{"compound": "P dissolved in Pt at 500 K", "method": "ML-r²SCAN", "intergranular segregation free energy [eV]": -1.5}